Estimated by a model fitted to DFT

CaAg(001) (Cmcm) with an YMg(100) (Pm-3m) overlayer by surrogate r²SCAN+rVV10 → work of interfacial separation 1.7 J m⁻²
I41/amd YSi2(001) on F-43m GaP(100) by surrogate r²SCAN+rVV10 (remark: this method failed a lab check: work of separation) → work of interfacial separation 2.4 J m⁻²
Co2B(110) (I4/mcm) with a PtGe2(010) (Pnnm) overlayer by surrogate r²SCAN+rVV10 → work of interfacial separation 3.5 J m⁻²
Ti2GaN(10-11) (P63/mmc) with a MgB2(10-11) (P6/mmm) overlayer by surrogate r²SCAN+rVV10 → work of interfacial separation 2.9 J m⁻²
SrTiO3(110) (Pm-3m) with a LaRu2(100) (Fd-3m) overlayer by surrogate r²SCAN+rVV10 (remark: this method failed a lab check: work of separation) → work of interfacial separation 1.6 J m⁻²
Fm-3m Pd(100) on R-3m RbHoS2(10-14) by surrogate r²SCAN+rVV10 (remark: this method failed a lab check: work of separation) → work of interfacial separation 1.5 J m⁻²
Hf(0001) bonded to ScPO4(100) (zircon structure) by surrogate r²SCAN+rVV10 (remark: this method failed a lab check: a work of adhesion's change between two substrates) → work of separation (WoS) 1.3 J m⁻²
Cr2AlC(0001) (P63/mmc) with a SrHg(111) (Pm-3m) overlayer by surrogate r²SCAN+rVV10 → work of interfacial separation 2.2 J m⁻²
Cr3Si(100) (Pm-3n) with a Cu3Au(111) (Pm-3m) overlayer by surrogate r²SCAN+rVV10 → work of interfacial separation 3.4 J m⁻²
HgI2(001) (P42/nmc) with a Mo3Al2C(100) (P4132) overlayer by surrogate r²SCAN+rVV10 (remark: this method failed a lab check: work of separation) → work of interfacial separation 1.3 J m⁻²
Fd-3m YPt2(110) on Pnma CaSnO3(100) by surrogate r²SCAN+rVV10 (remark: this method failed a lab check: work of separation) → work of interfacial separation 2.6 J m⁻²
La(0001) (P63/mmc) with a LiZn(111) (Fd-3m) overlayer by surrogate r²SCAN+rVV10 → work of interfacial separation 1.5 J m⁻²